One useful number: Li3LaB2S6 has an ML-estimated zero-frequency dielectric constant of 10.6. For the model, LiSbAu0.3Te1.7 gets an ML-estimated band gap of 1.19 eV.